# A fitted model's guesses for materials that may not exist

When a (210) slab of Pt6Cd2B [Fm-3m] is calculated with ML-r2SCAN meta-GGA, the WF is 4.97 eV. We ran ML-r2SCAN meta-GGA on the (103) surface of ZnGa2Ni8Pt3 [Imma] and found that its WF is 4.73 eV.